Rough figures, taken from calculations and perturbed at random

[approximate HSE06] 3C-SiC [F-43m], first-neighbour pair formed by a vacancy left by a missing C atom and interstitial H: depth of the +1/0 level below the CBM = -0.03 eV
[approximate HSE06] 2H-MoS2 [P63/mmc], vacant Mo site paired with the S vacancy (remark: v_Mo–v_S(-3) may not be converged): energy of the -2/-3 transition below the conduction band bottom = 0.29 eV